A fitted model's guesses for real and hypothetical materials.

AgVO5Rb [C2/c]
functional: ML-r2SCAN+U
second-order elastic constant C11: 56 GPa

Sr2TeCl2 [R-3m]
functional: ML-HSE06+D3
estimated minimum vertical gap between the valence and conduction bands: 4.01 eV

GaFeMn2 [P4/mmm]
functional: ML-r²SCAN
largest principal plasma frequency: 3.70 eV

EuCsSbS3 [P2_1/c]
functional: ML-r2SCAN+rVV10
maximum atomic magnetic moment μ_max: 6.7 μB